Compound	Space group	System	Theory	Remark	Result
monoclinic Cs2In2USe6	C2/m, No. 12	-	ML-hybrid DFT (HSE06)	-	estimated band gap 1.96 eV
monoclinic Tl2TiF6	C2/m, No. 12	-	ML-DFT (r2SCAN)	-	static dielectric constant 22.3
triclinic TaSbF10	P-1, No. 2	(001) facet, from the bulk band edges	ML-r2SCAN+rVV10	-	ionization energy 11.03 eV
CdCuF6	R-3	-	ML-r2SCAN+U	-	hole mass 4.2 m_e
olivine-type NaGdGeO4	-	N on the O site (N_O)	ML-r2SCAN with HSE06 band edges	further charges may be stable	transition level above valence band (0/-1) 2.68 eV
Ti2Sn21CN32	P-1	N vacancy	ML-DD-RSH-CAM	further charges may be stable	transition level above valence band (+1/0) 1.96 eV
Sc3Ti on amorphous ZrO2	-	-	ML-DFT (r2SCAN)	a learned potential made the glass	unrelaxed work of separation 5.01 J/m²
P-4m2 AlInP2(112) [zincblende (110)] on Fd-3m C(111), fit 2	-	-	ML-r2SCAN+rVV10 with HSE06 band edges	-	valence offset (film less substrate) -0.01 eV
orthorhombic potassium orthonitrate	Pnma, No. 62	-	ML-DFT (r2SCAN)	-	estimated band gap 4.38 eV
amorphous In54Sn26Zn15Ga5 oxide	-	-	ML-r2SCAN+rVV10	a learned potential made the glass	density 6.61 g/cm³
interface of AlGaP (Al content 93.75%) with AlGaP (Al content 25%), pseudomorphic on In0.4375Ga0.5625As(001)	-	-	ML-HSE06+SOC	this method failed a lab check	hole barrier from the first layer into the second -0.39 eV
cubic Y3HfO	Pm-3m, No. 221	-	ML-DFT (r2SCAN)	-	shear modulus 41.6 GPa
Fe in Pd at 600 K	-	-	ML-DFT (r2SCAN)	-	free energy of segregation to grain boundaries -0.08 eV
monoclinic CsNH2	P21/m, No. 11	(001) facet, from the bulk band edges	ML-r2SCAN+rVV10	-	ionization energy 3.33 eV
Bi3NbO7	P-1	neutral Nb vacancy, Nb-rich	ML-DFT (r2SCAN)	-	formation energy 13.26 eV
rhombohedral Ti8C5(0001)/cubic BeSe(110) Schottky contact	-	-	ML-r2SCAN+rVV10 with HSE06 band edges	this method failed a lab check	electron barrier 0.91 eV
tetragonal CaHfN2	I41/amd, No. 141	(100) facet, from the bulk band edges	ML-hybrid DFT (HSE06)	-	ionization energy 3.70 eV
Pd(111) bonded to TiAl-ended Ti3AlC(111) (antiperovskite structure)	-	-	ML-r2SCAN+rVV10	this method failed a lab check	work of separation 5.51 J/m²
Sc in Au at 850 K	-	-	ML-DFT (r2SCAN)	-	free energy of segregation to grain boundaries -0.14 eV
ML PtS2 contacted by Ag(100)	-	-	ML-r2SCAN+rVV10 with HSE06 band edges	this method failed a lab check	electron barrier 0.82 eV
amorphous Al2O3-K2O-Ta2O5 (molar ratio 81:12:7)	-	-	ML-DFT (r2SCAN)	a learned potential made the glass	static dielectric constant 8.6
ML SnO contacted by Sn(101)	-	-	ML-r2SCAN+rVV10 with HSE06 band edges	this method failed a lab check	electron barrier 1.80 eV
hexagonal La3ZnSiSe7	P63, No. 173	-	ML-DFT (r2SCAN)	-	shear modulus 24.7 GPa
Fm-3m TiC(100) on F-43m ZnS(100)	-	-	ML-r2SCAN+rVV10 with HSE06 band edges	this method failed a lab check	electron barrier 2.24 eV
hexagonal YFeRu3B	P6/mmm, No. 191	-	ML-DFT (PBEsol)	-	phonon-limited resistivity at 300 K 69 μΩ cm
RbNaB2Cl8	R-3	-	ML-r2SCAN+rVV10	-	hole mass 9.2 m_e
amorphous Ta60B31Si9 oxide	-	-	ML-r2SCAN+rVV10	a learned potential made the glass	formation energy -2.87 eV/atom
rhombohedral LaIr4Ge3P9	R3, No. 146	-	ML-DFT (r2SCAN)	-	electronic permittivity 18.6
Fd-3m ScNi2(100) on R-3m Ge4As2Te7(0001)	-	-	ML-r2SCAN+rVV10 with HSE06 band edges	this method failed a lab check	electron barrier 0.11 eV
Na2UTiO6	P21/c	at 300 K	ML-DFT (r2SCAN)	-	isotopically pure lattice thermal conductivity 2.76 W/(m K)
trigonal YFeSbO6	P312, No. 149	(0001) facet	ML-DFT (r2SCAN)	-	surface energy 1.20 J/m²
Sr3Y4O9	R32	(0001) surface	ML-DFT (r2SCAN)	-	ionization energy 2.58 eV